About these data: all values are estimated by a machine-learned model of the named method and are neither calculated nor measured. Some random noise has been added.

Entry for one Cu atom in place of a host Al atom paired with a single Na interstitial at nearest-neighbour distance in zinc-blende AlAs: surrogate HSE06 binding energy (separated minus paired, all defects neutral) = 2.4 eV.
Next is substitutional Be on the La site directly beside one S atom in an interstitial position in hexagonal La2O3, where surrogate HSE06 puts the defect binding energy (pair and separate parts all uncharged, positive means bound) at about 1.85 eV.
With surrogate HSE06, the pair binding strength (energy by which the neutral pair lies below its separate neutral constituents) for the nearest-neighbour pair of the Mn interstitial and one Ga atom in place of a host Si atom in zircon, ZrSiO4 is 5.4 eV.
If you need the binding energy (neutral pair relative to its separate neutral parts, positive if bound) for a single Y atom replacing W immediately neighbouring F on the S sublattice in WS2 (P63/mmc), surrogate HSE06 gives 2.1 eV.
The surrogate HSE06 number for the neutral complex binding energy of a complex of an extra Ta atom between lattice sites and one Co atom in an interstitial position at nearest-neighbour separation in θ-Al2O3 is 2.3 eV.
Based on surrogate HSE06, the neutral binding energy (referenced to the two isolated neutral defects, positive if pairing is favoured) for the P-on-As substitution and one Ni atom in an interstitial position side by side in InGaAs2 is estimated at 0.85 eV.
For the first-neighbour pair formed by substitutional Bi on the Si site and interstitial Mo in 3C-SiC (remark: all defects neutral), the pair binding energy expected from surrogate HSE06 is about 0.1 eV.
The surrogate HSE06 prediction for the neutral binding energy (referenced to the two isolated neutral defects, positive if pairing is favoured) of a complex of the Pt-on-Y substitution and a vacancy left by a missing O atom at nearest-neighbour separation in Y2O3 (Ia-3) is 1.88 eV.
Question: For the nearest-neighbour configuration of the Bi-on-As substitution and H at an interstitial site in In0.5Ga0.5As, with In and Ga in alternate (001) planes (the real alloy is mostly random), what is the binding energy (neutral pair relative to its separate neutral parts, positive if bound) in surrogate HSE06? Answer: 0.1 eV.
The surrogate HSE06 data give the pair binding energy (energy of the isolated neutral defects minus that of the neutral pair) for Al2O3 (R-3c) with W at a site normally held by Al sitting right next to a single H atom replacing O as 0.9 eV.
